Machine-learning estimates, not calculations

ML-predicted r²SCAN+rVV10 run on orthorhombic Pt2Ge3(100)/tetragonal barium orthoplumbate (110) junction (remark: this method failed a lab check: work of separation) finished: work of separation = 1.58 J m-2
ML-predicted r²SCAN+rVV10 run on rhombohedral trinickel diselenide (01-12)/rutile ruthenium dioxide (110) junction finished: work of separation = 0.78 J m-2
ML-predicted r²SCAN+rVV10 run on cubic LuPd(110)/β′-TaRu(111) junction finished: work of separation = 3.56 J m-2
ML-predicted r²SCAN+rVV10 run on I41/amd Sn(110) on I4/mmm In(001) finished: work of separation = 1.14 J m-2